Formula, Space group, Case, Functional, Remark, Result
Dy3InFeSi3Ge3, "Cmmm, orthorhombic", -, ML-r²SCAN, 4f moments left out, size of the spin polarisation at Fermi level 0.0 %
Sr6AuN, "C2/m, monoclinic", -, ML-r²SCAN, -, vibrational free energy (50 K) 18.7 meV/atom
BaFe2Te4, "Cm, monoclinic", -, ML-r²SCAN+rVV10 shifted to the HSE06 gap, -, estimated onset above band gap 0.288 eV
SnSbO2, P21/m, -, ML-r²SCAN+rVV10, -, formation energy with spin-orbit coupling -1.24 eV/atom
Cd (0001)/ZnO (10−10) (wurtzite structure) interface, -, -, ML-r²SCAN+rVV10, -, spacing 2.38 Å
Re (0001)/PbF2 (110) (fluorite structure) interface, -, -, ML-r²SCAN+rVV10, this method failed a lab check, contact angle 139 degrees
SrNiGa5, "P4/mmm, tetragonal", -, ML-r²SCAN, -, Poisson ratio 0.234
LaRh4As3, P4/mmm, -, ML-r²SCAN, -, cohesive energy 5.07 eV/atom
ZrPbO4, Cmmm, at 300 K, ML-r²SCAN, -, median speed (heat carriers) 3.11 km/s
"Ti5Si4 (001)/SrCN2 (01-12) interface, fit 2", -, -, ML-r²SCAN+rVV10 with HSE06 band edges, this method failed a lab check, hole barrier 2.95 eV
Y2Pt2Mg3, "C2/m, monoclinic", -, ML-r²SCAN, -, resistivity times mean free path along worst axis 22.5 ×10⁻¹⁶ Ω m²
Sr4AlZn8Ga3Co4, P63/mmc, -, ML-r²SCAN, -, colour CIELAB (L*) 79.3
Ta5V5Ge6, Amm2, -, ML-r²SCAN, -, elastic constant (C33) 339 GPa
KCeO3, "Cmcm, orthorhombic", -, ML-HSE06, -, reflectance below the gap 0.099
Cs3RhO(CO3)(O2)2, "Cm, monoclinic", -, ML-r²SCAN, -, electron Frohlich coupling 14.6
CaGa3Si, "P4/nmm, tetragonal", -, ML-r²SCAN, -, interband ε2 (5 eV) 5.95